Estimated by a model fitted to DFT

When a film of Pm3̄m PaIr₃(100) on Fm3̄m KH(110) is calculated with estimated r²SCAN+rVV10 (remark: this method failed a lab check: work of separation), the work of interfacial separation is 1.7 J/m².
We ran estimated r²SCAN+rVV10 on a film of P4₃2₁2 SiO₂(100) on R3̄m Ge₄As₂Te₇(0001) and found that its work of interfacial separation is 0.8 J/m².
We ran estimated r²SCAN+rVV10 on Al(111)/ZnAl₂O₄(001) (spinel type) (remark: this method failed a lab check: a work of adhesion's change between two substrates) and found that its work of separation (WoS) is 1 J/m².
We ran estimated r²SCAN+rVV10 on CuAu(101) on BeAl2O4(100) (olivine structure) (remark: this method failed a lab check: a work of adhesion's change between two substrates) and found that its work of separation (WoS) is 1.3 J/m².
When R-3m Sr3P2O8(01-12) on Fd-3m C(100) is calculated with estimated r²SCAN+rVV10, the work of interfacial separation is 0.9 J/m².
When Fm-3m Pt(111) on Pm-3m PrCd(111) is calculated with estimated r²SCAN+rVV10, the work of interfacial separation is 4 J/m².
We ran estimated r²SCAN+rVV10 on a film of P6/mmm TaB₂(101̄1) on R3c BiAlO₃(112̄0) (remark: this method failed a lab check: work of separation) and found that its work of interfacial separation is 1.9 J/m².
We ran estimated r²SCAN+rVV10 on a film of P2₁/m ZrTe₃(001) on Fd3̄m Lu₂Ti₂O₇(110) (remark: this method failed a lab check: work of separation) and found that its work of interfacial separation is 0.3 J/m².
We ran estimated r²SCAN+rVV10 on a film of P4₂/mnm RuO₂(110) on I4/mmm Pa(101) and found that its work of interfacial separation is 7.3 J/m².
When a film of C2/c Pd₅B₂(201) on Pm3̄m Ni₃Ge(111) is calculated with estimated r²SCAN+rVV10, the work of interfacial separation is 3.5 J/m².
We ran estimated r²SCAN+rVV10 on Cmcm TaB(111) on P42/mnm MgF2(110) (remark: this method failed a lab check: work of separation) and found that its work of interfacial separation is 0.9 J/m².
When a film of Pnma CoB(110) on P4/mmm TiAlN₂(001) [rock salt (100)] is calculated with estimated r²SCAN+rVV10, the work of interfacial separation is 3.3 J/m².